Surrogate-model predictions

According to ML-r²SCAN+rVV10, a hexagonal Sr(10$\bar{1}$0)/orthorhombic ScGe(010) junction has a W$_{sep}$ of 1.2 J/m².
According to ML-r²SCAN+rVV10, a hexagonal Mg(0001)/ε-ZnO$_{2}$H$_{2}$(010) junction (remark: this method failed a lab check: work of separation) has a W$_{sep}$ of 1.3 J/m².
At the ML-r²SCAN+rVV10 level, a trigonal Sc$_{2}$C(01$\bar{1}$1)/cubic LaPd$_{3}$(110) junction shows a W$_{sep}$ of 2.9 J/m².
At the ML-r²SCAN+rVV10 level, a rutile RuO$_{2}$(110)/cubic ScB$_{12}$(110) junction shows a W$_{sep}$ of 3.8 J/m².